Surrogate-model predictions

Formula, Symmetry, Case, Theory, Result
baddeleyite-type HfO2, -, I_O substitutional defect immediately neighbouring one Si atom in place of a host Hf atom, estimated HSE06, pair binding energy at total charge +7 2.26 eV
diamond-cubic Ge, Fd-3m, 1NN complex of Te on the Ge sublattice with As occupying one Ge site, ML-predicted HSE06, fixed-charge binding energy for As_Ge(+1) + Te_Ge(+2) + 2 e⁻ → As_Ge–Te_Ge(+1) 0.29 eV